| Crystal | Symmetry | System | Functional | Remark | Result |
|---|---|---|---|---|---|
| trigonal RbInSnBr3Cl3 | P312, #149 | - | ML-r2SCAN+rVV10 | - | hole eff. mass 5.4 mₑ |
| Sr12As6N | R-3 | N migration by the vacancy mechanism, path: the easiest | ML-r2SCAN on a learned potential's paths | - | E_m 2.15 eV |
| Au5Sn/gallium nitride (10-10) contact | - | - | ML-r2SCAN with HSE06 band edges | this method failed a lab check | n-type Schottky barrier height 1.04 eV |
| In0.625Al0.375As0.375P0.625/Al0.25Ga0.75As0.8125Sb0.1875 interface on a (001) GaAs substrate | - | - | ML-HSE06 + SOC | this method failed a lab check | ΔE_c (Al0.25Ga0.75As0.8125Sb0.1875 relative to In0.625Al0.375As0.375P0.625) 0.03 eV |
| tetragonal TlGaSb2 (1 1 0) | I4/mcm, #140 | - | ML-RPBE | - | RPBE-calculated carbon adsorption energy ΔE_C* 4.34 eV |
| Fr6V2W3F27 | R-3m | - | ML-HSE06 | - | electronic contribution to the dielectric constant 2.24 |
| cubic Ru8Si7As | Pm-3m, #221 | - | ML-r²SCAN | - | bare plasma frequency ω_pl 5.58 eV |
| monoclinic Sc2MgSe4 | P2_1/c, #14 | v_{Sc} | ML-r2SCAN+rVV10 with HSE06 band edges | further charges may be stable | trap level E_t − E_v (-/0) 0.29 eV |
| Pt3Sn (111)/single-layer molybdenum disulfide | - | - | ML-r2SCAN+rVV10 with HSE06 band edges | this method failed a lab check | n-type Schottky barrier height 0.69 eV |
| monoclinic VInPd5RhSe5 | C2/m, #12 | - | ML-r2SCAN+rVV10 | - | estimated bandgap 0.00 eV |
| chalcopyrite BeSnP2 | - | Al_{Sn} | ML-r2SCAN with HSE06 band edges | further charges may be stable | trap level E_t − E_v (-/0) 0.03 eV |
| Cu2Se3 | C2/m | (101) surface | ML-RPBE | - | RPBE-calculated oxygen adsorption energy ΔE_O* 1.90 eV |
| triclinic Ga4RuNb11O36 | P-1, #2 | - | ML-r²SCAN | - | K_0 164 GPa |
| rhombohedral SrAgBr3 (0001) | R-3, #148 | - | ML-r²SCAN | - | ionization energy 7.09 eV |
| amorphous cobalt-boron-carbon alloy (77 at.% Co, 14 at.% B and 9 at.% C) | - | - | ML-r²SCAN | a learned potential made the glass | ΔE_f 0.14 eV per atom |
| TiB2O5 | Pbcn | - | ML-r2SCANh | - | electronic contribution to the dielectric constant 3.55 |
| monoclinic BiMoO4Cl | P2_1/m, #11 | - | ML-r2SCAN+rVV10 | - | K_0 46.8 GPa |
| brownmillerite Sr2ScGaO5 | - | K_{Sr}, under the most favorable growth conditions for the defect | ML-r2SCAN with HSE06 band edges | further charges may be stable | defect formation energy with E_F halfway between the VBM and CBM -0.16 eV |
| orthorhombic CsBiOF4 | Pmma, #51 | - | ML-HSE06 | - | estimated bandgap 3.54 eV |
| orthorhombic MnGa | Pmma, #51 | - | ML-r2SCAN, quasi-harmonic to first order | - | α_V/3 at 300 K (r2SCAN) 18.5 ppm/K |
| CrGeON | P4/nmm | (101) surface | ML-r2SCAN+rVV10 | - | electron work function 4.46 eV |
| amorphous potassium-tellurium-sulfur (29 at.% K, 23 at.% Te and 48 at.% S) | - | - | ML-r2SCAN+rVV10 | a learned potential made the glass | Young's modulus 17.3 GPa |
| hafnium oxide (010) (Pbca) on a holmium oxide (100) (Ia-3) substrate | - | - | ML-r2SCAN+rVV10 with HSE06 band edges | 4f levels left out | ΔE_v (HfO2 relative to Ho2O3) -0.78 eV |
| orthorhombic MgZn2WN4 | Pmn2_1, #31 | - | ML-HSE06 | - | estimated bandgap 4.04 eV |
| platinum (100) (Fm-3m)/copper germanium telluride (010) (Imm2) interface | - | - | ML-r2SCAN+rVV10 | this method failed a lab check | ideal work of separation 2.30 J m⁻² |
| tetragonal ZnPt(CN)4 (0 0 1) | P4_2/mcm, #132 | from the bulk band edges | ML-HSE06 | - | ionization energy 8.72 eV |
| dicobalt silicide (100) (Pnma) contact on Sr2ZnN2 (001) (I4/mmm), lattice match 3 | - | - | ML-r2SCAN+rVV10 with HSE06 band edges | this method failed a lab check | n-type Schottky barrier height 0.60 eV |
| CrClF10 | P21/c | - | ML-r2SCAN+U+rVV10 and HSE06 | - | ε(0) 4.26 |
| amorphous Sc0.8Si0.2O1.6 gate dielectric on gallium nitride | - | - | ML-r2SCAN with hybrid band edges | a learned potential made the glass; this method failed a lab check | conduction-band offset ΔE_c (barrier for electrons) 2.30 eV |
| indium monoselenide (0001) (R3m)/SrZrN2 (10-14) (R-3m) interface | - | - | ML-r2SCAN+rVV10 | this method failed a lab check | ideal work of separation 0.44 J m⁻² |
| triclinic CsNaCuV4O10 (0 0 1) | P-1, #2 | - | ML-r²SCAN | - | ionization energy 2.75 eV |
| tetragonal La3GaO (1 0 2) | P4/mmm, #123 | - | ML-r²SCAN | - | γ_surf 0.93 J m⁻² |